# ML estimates for materials that may not exist (not first-principles results)

[ML-r2SCAN+rVV10 with HSE06 band edges] tetragonal HfO2(101) covered by LaRh2(111), lattice match 3 (remark: this method failed a lab check): electron Schottky barrier = 2.0 eV